## intermetallic Sr3Pt3Mg (Cmcm), (100) facet
ML-r²SCAN results
workfunction: 2.86 eV

## KNbO3/NaTa0.5Sb0.5O3 heterojunction, (001) orientation, at the in-plane lattice constant of SrTiO3
an ML model of a dielectric-dependent hybrid+SOC results
remark: this method failed a lab check
valence-band edge of KNbO3 above that of NaTa0.5Sb0.5O3: 0.62 eV

## tungsten rhenium sulfide W18ReS35 (P3m1)
ML-HSE06 results
estimated bandgap: 1.14 eV

## Zr2Ga/α-Ga2O3(0001)
ML-r2SCAN with HSE06 band edges results
remark: this method failed a lab check
n-SBH: 0.02 eV

## scandium tantalum vanadium nitride ScTa5VN7 (C2/m)
ML-r²SCAN results
E_form: -1.39 eV atom⁻¹

## InAlP (In fraction 0.25)/InAs heterojunction, (001) orientation, at the in-plane lattice constant of In0.5625Al0.4375As
ML-HSE06+SOC results
remark: this method failed a lab check
valence-band edge of In0.25Al0.75P above that of InAs: -0.65 eV

## PbPoO3 (Pna21)
ML-HSE06 results
estimated bandgap: 3.34 eV

## DySCl (Pmmn), (100) surface
ML-r2SCAN+rVV10 results
remark: 4f levels left out
ionization potential (IP): 6.89 eV

## TlCuSe (P4/nmm)
ML-r2SCAN+rVV10 results
remark: without LO-TO splitting
highest Γ-point phonon frequency: 170 cm⁻¹

## As in the Ni matrix (T = 500 K)
ML-r²SCAN results
GB segregation free energy: -0.65 eV

## copper cadmium titanium sulfide Cu2CdTiS4 (Pc), v(S)[0], S-rich chemical potentials
ML-r2SCAN+rVV10 results
formation energy: 3.23 eV

## 2L-Cd2NbSe2
ML-r2SCAN+rVV10 results
remark: this method failed a lab check
work of separation W_sep: 0.374 J/m^2